README: all listed values are machine-learned estimates of what the stated method would give and should not be cited as calculations or measurements. Some random noise has been added.

The predicted interfacial segregation energy for the silver interstitial at the interface between MoNi<sub>3</sub> and Si(110) (remark: an idealized interface), using ML-DFT (r2SCAN), is -2.0 eV.
Next is substitutional germanium on the Si site at the interface of Si(110) with an overlayer of YB<sub>12</sub> (remark: an idealized interface), where ML-DFT (r2SCAN) puts the segregation energy (minimum dopant energy over interface sites minus its energy within the semiconductor) at -0.24 eV.
Density functional theory with ML-DFT (r2SCAN) puts the dopant segregation energy (best interface site relative to the semiconductor interior, negative if the interface is preferred) for the PtGe/Si(111) interface with selenium at a site normally held by Si (remark: an idealized interface) at -1.4 eV.
At the ML-DFT (r2SCAN) level, the interface segregation energy (lowest-energy interface site minus semiconductor bulk site) for one titanium atom in an interstitial position at the interface of Lu on SiGe(001) (remark: an idealized interface) is -1.1 eV.
For one manganese atom in an interstitial position located at the Si(001)/Au boundary (remark: an idealized interface), the bulk-to-interface segregation energy expected from ML-DFT (r2SCAN) is about -1.00 eV.
Turning to the Zr<sub>2</sub>Si/Ge(111) interface with phosphorus substituting for Ge (remark: an idealized interface), the ML-DFT (r2SCAN) solute segregation energy (energy with the dopant at its preferred interface site less that with it in the semiconductor) amounts to -1.55 eV.
In the case of interstitial manganese at the ZrSi<sub>2</sub>/Si(110) interface (remark: an idealized interface), the interface segregation energy (referenced to the dopant inside the semiconductor, negative if the best interface site attracts it) from ML-DFT (r2SCAN) is -1.9 eV.
Note on substitutional nitrogen on the Si site at the plane of contact between alpha-FeSi<sub>2</sub> and Si(001) (remark: an idealized interface): interface segregation energy (referenced to the dopant inside the semiconductor, negative if the best interface site attracts it) with ML-DFT (r2SCAN) is about -1.1 eV.
Note that the ML-DFT (r2SCAN) dopant segregation energy for interstitial sulfur at the interface of Si(001) with an overlayer of EuSi<sub>2</sub> (ThSi2 type) (remark: an idealized interface) is about -4.68 eV.
For VGe<sub>2</sub> (CrSi2 type) on Ge(110) with the aluminum interstitial at the interface (remark: an idealized interface), we find the ML-DFT (r2SCAN) dopant segregation energy (best interface site relative to the semiconductor interior, negative if the interface is preferred) to be -3.3 eV.
According to ML-DFT (r2SCAN), the interface segregation energy (referenced to the dopant inside the semiconductor, negative if the best interface site attracts it) for a single copper interstitial at the interface that Si(110) forms with ZrSi<sub>2</sub> (C49) (remark: an idealized interface) equals about -2.0 eV.
The ML-DFT (r2SCAN) segregation energy (negative when the best interface site is more stable than a site inside the semiconductor) for an extra silver atom between lattice sites at the plane of contact between YGa and Si(111) (remark: an idealized interface) is about -4.45 eV.
We report the ML-DFT (r2SCAN) segregation energy for the sodium interstitial at the interface that Si(001) forms with YAs (remark: an idealized interface) as about -2.6 eV.
For the carbon interstitial at the interface that Ge(110) forms with Ti (remark: an idealized interface), the best-site segregation energy expected from ML-DFT (r2SCAN) is about -5.07 eV.
The segregation energy (energy change on moving the dopant from inside the semiconductor to its most stable interface site) obtained with ML-DFT (r2SCAN) for the hydrogen interstitial at the Si(110) face beneath a layer of CaGe (remark: an idealized interface) is -1.8 eV.
Estimated minimum segregation energy (interface minus semiconductor interior, at the most favourable site) for a single silver interstitial at the interface between a-ErLaO<sub>3</sub> and Si(001) (remark: an idealized interface; a learned potential made the glass) (ML-DFT (r2SCAN)): -1.2 eV.
The table lists the ML-DFT (r2SCAN) interfacial dopant segregation energy for interstitial chromium at the Y<sub>3</sub>Au<sub>2</sub>/SiGe(001) interface (remark: an idealized interface) as -1.4 eV.
At the ML-DFT (r2SCAN) level, the interfacial segregation energy for phosphorus occupying one Si site at an interface site in the V<sub>3</sub>Si/SiGe(001) stack (remark: an idealized interface) is -2.07 eV.
